Formula & Space group & System & Functional & Remark & Result \\
\hline
amorphous SiO2/HfO2 stack with an oxide layer whose cations are 75% lanthanum and 25% vanadium & - & - & ML-DFT (r2SCAN) & a learned potential made the glass; this method failed a lab check; the HfO2 is largely crystalline & threshold shift -0.50 V \\
BiAl26As27 & #216 & - & ML-TASK & - & estimated band gap 1.0 eV \\
RuFeSc2 & #123 & - & ML-DFT (r2SCAN) & - & shear modulus 47 GPa \\
Mn3Ni34O40 & #139 & - & ML-r²SCAN+U and HSE06 & - & electronic permittivity 5.2 \\
LuLaTe3 & #123 & - & ML-r²SCAN+rVV10 & - & estimated band gap 0.0 eV \\
glassy B0.54Si0.46O0.692N0.692 & - & - & ML-r²SCAN+rVV10 & a learned potential made the glass & formation energy -1.8 eV/atom \\
Si0.125Ge0.875–ZnS0.125Se0.625Te0.25 heterointerface, pseudomorphic on AlAs0.875Sb0.125(001) & - & - & ML-HSE06 with spin–orbit coupling & this method failed a lab check & electron barrier from the first layer into the second 0.2 eV \\
AlPd2Sc & #225 & Al/Sc site exchange, charge: 0 & ML-DFT (r2SCAN) & - & energy to exchange two nearby atoms 1.0 eV \\